# ML estimates

When a film of Li2O(111) on SrTiO3(100), coincidence cell 2 is calculated with ML-r2SCAN+rVV10 (remark: this method failed a lab check), the work per unit area to separate the interface into two free surfaces is 1.29 J m⁻².
When a film of RbH(100) on Mo2B(001) is calculated with ML-r2SCAN+rVV10 (remark: this method failed a lab check), the work per unit area to separate the interface into two free surfaces is 1.37 J m⁻².
We ran ML-r2SCAN+rVV10 on Cmcm ZrGe2(010) on Pna21 ZnSiN2(010) (remark: this method failed a lab check) and found that its work per unit area to separate the interface into two free surfaces is 2.54 J m⁻².
We ran ML-r2SCAN+rVV10 on a film of PrHg(100) on BaZrN2(001) (remark: this method failed a lab check) and found that its work per unit area to separate the interface into two free surfaces is 1.18 J m⁻².